Estimates from a network trained on simulations for known or invented materials (not simulated directly).

Li3Ti2US6 in C2/m by ML-HSE06 → predicted energy gap 0.63 eV
LiScCr2O7 in C2 by ML-HSE06 → predicted energy gap 2.00 eV